Surrogate-model predictions

estimated r²SCAN+rVV10 run on Ti3AlC2 (0001) covered by LaCu2 (0001) finished: work of separation per unit area = 3.85 J m-2
estimated r²SCAN+rVV10 run on Pt3Te4 (0001) covered by Cu3Sn (100) finished: work of separation per unit area = 0.8 J m-2
estimated r²SCAN+rVV10 run on Cu (111)/NaF (110) stack (remark: this method failed a lab check: a work of adhesion's change between two substrates) finished: interface separation energy = 0.54 J m-2
estimated r²SCAN+rVV10 run on BaZnF4 (110) covered by Rh (111) (remark: this method failed a lab check: work of separation) finished: work of separation per unit area = 0.64 J m-2
estimated r²SCAN+rVV10 run on RuIn3 (001) covered by β-Co (100) (remark: this method failed a lab check: work of separation) finished: work of separation per unit area = 2.56 J m-2
estimated r²SCAN+rVV10 run on TiW (111) [bcc (111)] covered by LuMg (111) finished: work of separation per unit area = 3.52 J m-2
estimated r²SCAN+rVV10 run on Cu3Au (110) covered by CoPt (100) finished: work of separation per unit area = 4.34 J m-2
estimated r²SCAN+rVV10 run on Hf2S (0001) covered by ScB2 (0001) finished: work of separation per unit area = 7.15 J m-2
estimated r²SCAN+rVV10 run on Ir(111) on MoO3(100) (molybdite structure) (remark: this method failed a lab check: a work of adhesion's change between two substrates) finished: interface separation energy = 1 J m-2
estimated r²SCAN+rVV10 run on Im-3m Li(100) on P63/mmc Re(10-11) finished: work of separation per unit area = 2.61 J m-2
estimated r²SCAN+rVV10 run on Zn(0001) on MgAl2O4(001) (spinel structure) (remark: this method failed a lab check: a work of adhesion's change between two substrates) finished: interface separation energy = 0.43 J m-2
estimated r²SCAN+rVV10 run on TbAs (100) covered by Co2FeAl (111) finished: work of separation per unit area = 2.75 J m-2
estimated r²SCAN+rVV10 run on Ti3AlC (100) covered by β-Co (100) finished: work of separation per unit area = 4.11 J m-2
estimated r²SCAN+rVV10 run on Cmcm YGe3(010) on P4/mbm Hf3Ge2(110) finished: work of separation per unit area = 2.99 J m-2
estimated r²SCAN+rVV10 run on WSi2 (110) covered by Ru (0001) finished: work of separation per unit area = 5.24 J m-2
estimated r²SCAN+rVV10 run on WC (11-20) covered by Mo5Ge3 (101) finished: work of separation per unit area = 5.03 J m-2
estimated r²SCAN+rVV10 run on Pd(001) on MoSi-ended Mo3Si(001) (A15 structure) (remark: this method has passed no lab check, and failed one on pairs that react) finished: interface separation energy = 4.39 J m-2
estimated r²SCAN+rVV10 run on KCl (110) covered by TaB (001) (remark: this method failed a lab check: work of separation) finished: work of separation per unit area = 0.78 J m-2
estimated r²SCAN+rVV10 run on ScPt (110) covered by TiN (100) finished: work of separation per unit area = 1.73 J m-2
estimated r²SCAN+rVV10 run on CoAl (110)/AlN (10−10) stack (remark: this method failed its lab check) finished: interface separation energy = 2.32 J m-2
estimated r²SCAN+rVV10 run on MoSe2 (0001) covered by YNi2 (111) (remark: this method failed a lab check: work of separation) finished: work of separation per unit area = 1.64 J m-2
estimated r²SCAN+rVV10 run on HfW2 (110) covered by TiW (110) [bcc (110)] finished: work of separation per unit area = 4.96 J m-2
estimated r²SCAN+rVV10 run on I4/mmm Gd2BiO2(101) on I-42d CdSnAs2(101) (remark: this method failed a lab check: work of separation) finished: work of separation per unit area = 0.72 J m-2
estimated r²SCAN+rVV10 run on NbIr (110) covered by ZrMo2 (110) finished: work of separation per unit area = 5.06 J m-2
estimated r²SCAN+rVV10 run on CuRhO2 (01-12) covered by PrCd (100) (remark: this method failed a lab check: work of separation) finished: work of separation per unit area = 3.78 J m-2
estimated r²SCAN+rVV10 run on TiIr3 (110) covered by TiSb2 (112) finished: work of separation per unit area = 3.71 J m-2
estimated r²SCAN+rVV10 run on Ba2SnO4 (001) covered by TmMg (100) (remark: this method failed a lab check: work of separation) finished: work of separation per unit area = 1.57 J m-2
estimated r²SCAN+rVV10 run on P213 CoSi(100) on Pm-3m Ti3AlC(100) finished: work of separation per unit area = 4.25 J m-2
estimated r²SCAN+rVV10 run on tetragonal MoO2 (101) covered by Ti3Ge (101) finished: work of separation per unit area = 3.97 J m-2
estimated r²SCAN+rVV10 run on Pm-3m ScAl3(111) on Fm-3m Pb(100) finished: work of separation per unit area = 1.31 J m-2
estimated r²SCAN+rVV10 run on cubic GeTe (111) covered by Bi2GeTe4 (0001) finished: work of separation per unit area = 0.45 J m-2
estimated r²SCAN+rVV10 run on P4/mmm FePt(001) on I-4 ZnAl2Se4(001) (remark: this method failed a lab check: work of separation) finished: work of separation per unit area = 2.01 J m-2